Machine-learning estimates, not calculations

- sphalerite (ZnS), complex formed by a sulfur antisite on the zinc site and silicon replacing zinc (S<sub>Zn</sub>–Si<sub>Zn</sub>): estimated hybrid DFT (HSE06) pair binding energy for (S<sub>Zn</sub>–Si<sub>Zn</sub>)<sup>-1</sup> from S<sub>Zn</sub><sup>-1</sup> + Si<sub>Zn</sub><sup>0</sup> (positive if bound) 1.28 eV
- α-quartz SiO2 in P3221, Li on Si's site next to a vacancy of O: surrogate hybrid DFT (HSE06) pair binding energy for (Li<sub>Si</sub>–V<sub>O</sub>)<sup>-3</sup> from Li<sub>Si</sub><sup>-3</sup> + V<sub>O</sub><sup>0</sup> (positive if bound) 0.87 eV
- zircon-type ZrSiO<sub>4</sub>, complex formed by boron replacing zirconium and sulfur replacing oxygen (B<sub>Zr</sub>–S<sub>O</sub>): surrogate hybrid DFT (HSE06) pair binding energy for p-type limit, E<sub>F</sub> = E<sub>v</sub> (positive if bound) 2.87 eV
- CaF2 in Fm-3m, N on F's site next to Si on Ca's site: surrogate hybrid DFT (HSE06) pair binding energy for E<sub>F</sub> = E<sub>v</sub> + E<sub>g</sub>/2 (positive if bound) 3.71 eV
- cubic InP in F-43m, complex formed by beryllium replacing indium and a cobalt interstitial defect (Be<sub>In</sub>–Co<sub>i</sub>): surrogate hybrid DFT (HSE06) pair binding energy for (Be<sub>In</sub>–Co<sub>i</sub>)<sup>0</sup> from Be<sub>In</sub><sup>-1</sup> + Co<sub>i</sub><sup>+1</sup> (positive if bound) 0.59 eV
- 3C-SiC, complex formed by germanium replacing silicon and molybdenum replacing silicon (Ge<sub>Si</sub>–Mo<sub>Si</sub>): ML-predicted hybrid DFT (HSE06) pair binding energy for neutral pair from neutral constituents (positive if bound) -0.07 eV
- β-Ga2O3 in C2/m, Be on Ga's site next to Ta on Ga's site: ML-hybrid DFT (HSE06) pair binding energy for neutral pair from neutral constituents (positive if bound) 3.24 eV
- wurtzite GaN in P6<sub>3</sub>mc, complex formed by sodium replacing gallium and an oxygen interstitial defect (Na<sub>Ga</sub>–O<sub>i</sub>): surrogate hybrid DFT (HSE06) pair binding energy for n-type limit, E<sub>F</sub> = E<sub>c</sub> (positive if bound) -0.6 eV
- InGaZnO<sub>4</sub> in P2/m, complex formed by aluminum replacing indium and silicon replacing gallium (Al<sub>In</sub>–Si<sub>Ga</sub>), an ordered alloy: ML-hybrid DFT (HSE06) pair binding energy for (Al<sub>In</sub>–Si<sub>Ga</sub>)<sup>+1</sup> from Al<sub>In</sub><sup>0</sup> + Si<sub>Ga</sub><sup>+1</sup> (positive if bound) 0.02 eV
- monoclinic HfO2 in P21/c, Re on Hf's site next to interstitial O: estimated hybrid DFT (HSE06) pair binding energy for E<sub>F</sub> = E<sub>v</sub> + E<sub>g</sub>/2 (positive if bound) 1.05 eV
- diamond-cubic Ge, complex formed by a substitutional boron atom and an iron interstitial defect (B<sub>Ge</sub>–Fe<sub>i</sub>): estimated hybrid DFT (HSE06) pair binding energy for (B<sub>Ge</sub>–Fe<sub>i</sub>)<sup>0</sup> from B<sub>Ge</sub><sup>-1</sup> + Fe<sub>i</sub><sup>+1</sup> (positive if bound) 0.47 eV
- GaSb-I, complex formed by hafnium replacing gallium and a chlorine interstitial defect (Hf<sub>Ga</sub>–Cl<sub>i</sub>): estimated hybrid DFT (HSE06) pair binding energy for (Hf<sub>Ga</sub>–Cl<sub>i</sub>)<sup>+2</sup> from Hf<sub>Ga</sub><sup>+1</sup> + Cl<sub>i</sub><sup>+1</sup> (positive if bound) 0.06 eV